Machine-learning estimates, not calculations

SnSe(010) [Cmcm] with a Ba₃Nb₂O₈(0001) overlayer by estimated r²SCAN+rVV10 → work of separation 0.35 J/m²
Cu₂ZnSiS₄(110) with an AuSn₄(001) overlayer by estimated r²SCAN+rVV10 (remark: this method failed a lab check: work of separation) → work of separation 0.4 J/m²